Approximate values from a learned model (not calculations)

Cu3 Fe7(100) surface [C2/m] | ML-RPBE | ΔE_S (RPBE) -2.0 eV
Ni3 Te4(100) surface [C2/m] | ML-r2SCAN meta-GGA | r2SCAN E$_{ad}$(CO) -0.6 eV
Ag3 Ir4 O14(01-12) surface [R-3m] | ML-RPBE | ΔE_Cl (RPBE) 0.2 eV
Al2 F1 N1 Ti4(0001) surface [P-3m1] | ML-r2SCAN meta-GGA | DFT-r2SCAN adsorption energy of atomic hydrogen -1.3 eV
Al3 Ir1(101) surface [P4$_2$/mnm] | an ML model of the study of adsorption in HSE06 (starting from r²SCAN+rVV10's structures) | E$_{ad}$ of O using HSE06 -1.9 eV
Co21Ge2B6 [Fm-3m], (111) surface | ML-r2SCAN meta-GGA | DFT-r2SCAN adsorption energy of atomic nitrogen -0.7 eV
Cr1 Pt3 S6(0001) surface [R-3] | ML-r2SCAN meta-GGA | DFT-r2SCAN adsorption energy of atomic hydrogen -0.2 eV
Ge5Pd8 [I-43m], (110) surface | an ML model of the study of adsorption in HSE06 (starting from r²SCAN+rVV10's structures) | E$_{ad}$ of O using HSE06 0.9 eV
BeAg2Bi2 [P4/nmm], (112) surface | ML-RPBE | ΔE_N (RPBE) 0.6 eV
Ba5 P1 Pd1(001) surface [P2$_1$/m] | ML-RPBE | ΔE_H (RPBE) -0.5 eV
Ge1 Ni3 Sb1(001) surface [Pnma] | ML-r2SCAN meta-GGA | DFT-r2SCAN adsorption energy of atomic hydrogen -0.5 eV
As7 Ba5 Se3 Sn2 Y1(10-1) surface [P1] | ML-RPBE | OH adsorption energy (RPBE) -0.5 eV